ML estimates.

C$_3$H$_6$NO$_5$PZn (P2$_1$/c) by ML-DFT-HSE06 → ion-clamped dielectric constant 2.52
Ra2Y2Si2O9 (P21/c), (101) surface by ML-DFT-r2SCAN → IP 4.81 eV
Ba$_3$SrMg$_{32}$Ag$_2$ (R$\bar{3}$m) by ML-r2SCAN, quasi-harmonic to first order → r²SCAN orientation-averaged coefficient of linear thermal expansion at room temperature 19.6 ppm/K
Cmce BaB2Se6(001) on P63/mmc MoSe2(0001) by ML-r2SCAN+rVV10 with HSE06 band edges → E$_v$(film) - E$_v$(substrate) -0.66 eV
Sn (Fm-3m), dilute Au solute by ML-DFT-r2SCAN → enthalpy of solution from the pure element 0.18 eV
Ho deposited on β-Ga$_2$O$_3$ (001) by ML-DFT-r2SCAN → specific interface energy γ$_i$ -6.63 J m⁻²
LiBS$_2$ (I$\bar{4}$2d), Mg$_\text{Li}$ defect, in the growth regime where the defect forms most readily by ML-r2SCAN with HSE06 band edges (remark: further charges may be stable) → defect formation energy E^f for a mid-gap Fermi level 0.90 eV
Mn$_5$GaBi (P4/mmm) by ML-DFT-r2SCAN → plasma frequency 3.20 eV
amorphous 84.4TeO$_2$–11Y$_2$O$_3$–4.6Al$_2$O$_3$ (mol%) by ML-DFT-r2SCAN (remark: a learned potential made the glass) → total dielectric constant (electronic + ionic) 17.4
Zn3Cu on amorphous HfO2 by ML-DFT-r2SCAN (remark: a learned potential made the glass) → unrelaxed interfacial separation energy per unit area 0.91 J m⁻²
NbVO$_5$ (P1) by ML-DFT-r2SCAN → B$_0$ 81 GPa
Rh$_4$Pt$_3$As (Im$\bar{3}$m) by ML-DFT-r2SCAN → ΔH$_f$ -0.07 eV/atom
CaFe$_{35}$Pd$_{22}$Ge$_6$ (Cmmm), (001) face by ML-RPBE → RPBE ΔE$_{ads}$(*H) -0.26 eV
SrPdSe (I4/mmm) by ML-HSEsol → estimated energy gap 0.47 eV
Cd$_2$TeS (P$\bar{4}$m2), Te$_\text{Cd}$ defect by ML-DFT-HSE06 (remark: further charges may be stable) → ε(0/1+) − E$_v$ 0.50 eV
a-Si$_{0.58}$Ba$_{0.29}$Al$_{0.13}$O$_{1.322}$N$_{0.215}$ by ML-r2SCAN+rVV10 (remark: a learned potential made the glass) → formation energy per atom -2.87 eV/atom